However they are worded, all statements below give machine-learned estimates of the named method's results, not calculations or measurements. Some random noise has been added.

Note on the S interstitial paired with Sn replacing Ge in zinc-blende SiGe (compositionally ordered alloy): binding energy E_b (positive means attraction) for neutral pair from neutral constituents with ML-predicted DFT-HSE06 is 0.37 eV.
Density functional theory with ML-predicted DFT-HSE06 puts the sequential binding energy (energy with which the preformed neutral cluster holds one further neutral interstitial) for α-germanium containing an extra Zr atom between lattice sites attached to the vacancy-centred BV cluster at 4.00 eV.
For the Hf–Cr complex (Hf(Si)–Cr(i)) in zinc-blende SiGe (ordered arrangement of the alloy atoms), the ML-predicted DFT-HSE06 binding energy (positive if they attract) (between neutral defects) is about 0.9 eV.
With exchange and correlation described by ML-predicted r²SCAN+rVV10, the relaxed work of separation (impurity left on the energetically preferred surface) for the NiAl(110)-on-Ta-terminated Ta2B(001) (CuAl2 structure) interface carrying Si at a dose of 1.3e15 cm^-2 (remark: this method has passed no lab check, and failed one on pairs that react) is 2.40 J m-2.
Estimated interfacial dopant segregation energy for interstitial vanadium placed at the Pd2Si-on-Ge(111) interface (remark: an idealized interface) (ML-predicted DFT-r2SCAN): -2.7 eV.
The ML-predicted DFT-HSE06 prediction for the trap binding energy (last interstitial only, all species neutral, positive if trapped) of F at an interstitial site bound to a dopant-vacancy complex of composition As3V in diamond cubic Si is 2.9 eV.
The ML-predicted DFT-r2SCAN prediction for the best-site segregation energy of one S atom in place of a host Ge atom in the interfacial region of Ni3Si (Cu3Au type)/Ge(111) (remark: an idealized interface) is -3.3 eV.
Using ML-predicted r²SCAN+rVV10, we find that the work of adhesion (energy per area to part the interface into relaxed surfaces, leaving the impurity where the energy is lower) for the Ir(001)/Li2SiO3(100) (lithium metasilicate structure) boundary decorated with N impurities at 1.1e15 cm⁻² (remark: this method failed a lab check: a work of adhesion's change between two substrates) is 0.5 J m-2.
ML-predicted DFT-HSE06 predicts the pairing energy (neutral pair from neutral constituents, energy cost of separating the pair) for a complex of a Ru interstitial defect and substitutional vanadium in α-Ge to be 1.70 eV.
For the complex binding energy for neutral defects (energy cost of separating the pair) of the C interstitial paired with substitutional Bi in α-Ge, ML-predicted DFT-HSE06 yields 0.7 eV.
The short answer is that the ML-predicted r²SCAN+rVV10 relaxed work of adhesion for Ni2B(101) (CuAl2 structure) coated with TiN(001), with N at 5.0 atoms per nm² at the boundary (remark: this method has passed no lab check, and failed one on pairs that react) is 1.45 J m-2.
In this work, the best-site segregation energy for C on a host lattice site placed at the WGe2-on-Ge(111) interface (remark: an idealized interface) at the ML-predicted DFT-r2SCAN level is -1.2 eV.
For a system consisting of a complex of one vacancy and one Se and three In on adjoining lattice sites in diamond-cubic Ge (Fd-3m), the ML-predicted DFT-HSE06 total binding energy (energy released on assembling the neutral cluster from isolated neutral defects) is 4.9 eV.
Modelling an extra B atom on the monolayer directly beside the B_W substitutional defect in single-layer WSe2 with ML-predicted DFT-HSE06, one finds that the pair dissociation energy (energy needed to split the neutral pair into isolated neutral defects) is 3.88 eV.
Applied to a vacancy of C next to Ba on Si's site in 3C-SiC (F-43m), ML-predicted DFT-HSE06 gives the complex binding energy for neutral defects (> 0 is attractive) as about 4.8 eV.
The table lists the ML-predicted r²SCAN+rVV10 interfacial work of separation (both surfaces relaxed, impurity retained by the one that binds it more strongly) for a layer of TiN(001) on a substrate of B-terminated Ta2B(001) (CuAl2 structure) with 8.2e14 B atoms per square centimetre sandwiched between them (remark: this method has passed no lab check, and failed one on pairs that react) as 2.7 J m-2.
